Estimated by a model fitted to DFT

{"compound": "orthorhombic PdSi (111)/hexagonal Nb4AlC3 (0001) stack", "method": "ML-predicted r²SCAN+rVV10", "work of separation [J/m²]": 4.01}
{"compound": "RuO2 (110) covered by Zr (0001)", "method": "ML-predicted r²SCAN+rVV10", "remark": "this method has passed no lab check, and failed one on pairs that react", "work of separation [J/m²]": 6.33}
{"compound": "CdF2 (111) covered by W (110)", "method": "ML-predicted r²SCAN+rVV10", "remark": "this method failed a lab check: a work of adhesion's change between two substrates", "work of separation [J/m²]": 1.38}
{"compound": "YF3 (001) covered by Al3Sc (111)", "method": "ML-predicted r²SCAN+rVV10", "remark": "this method failed a lab check: a work of adhesion's change between two substrates", "work of separation [J/m²]": 0.8}
{"compound": "Pm-3n V3Sb(100) on I-42d SiO2(001)", "method": "ML-predicted r²SCAN+rVV10", "remark": "this method failed a lab check: work of separation", "work of separation [J/m²]": 3.46}
{"compound": "Pm-3m TbZn(111) on I4/mmm TiGa3(101)", "method": "ML-predicted r²SCAN+rVV10", "work of separation [J/m²]": 2.93}
{"compound": "Fm-3m K2S(111) on R-3m KNdTe2(0001)", "method": "ML-predicted r²SCAN+rVV10", "work of separation [J/m²]": 0.48}
{"compound": "P63/mmc Mg(10-11) on I4/mmm Pt2Si(100)", "method": "ML-predicted r²SCAN+rVV10", "work of separation [J/m²]": 2.83}
{"compound": "Al-terminated Nb2AlC (0001) covered by Zr (0001)", "method": "ML-predicted r²SCAN+rVV10", "remark": "this method has passed no lab check, and failed one on pairs that react", "work of separation [J/m²]": 3.67}
{"compound": "I-42d SiO2(101) on F-43m BeS(110)", "method": "ML-predicted r²SCAN+rVV10", "work of separation [J/m²]": 1.77}
{"compound": "P63/mmc Co(0001) on Pnma Ni2Ge(001)", "method": "ML-predicted r²SCAN+rVV10", "work of separation [J/m²]": 3.72}
{"compound": "tetragonal CdGeAs2 (110)/cubic TiNiSn (110) stack", "method": "ML-predicted r²SCAN+rVV10", "work of separation [J/m²]": 2.5}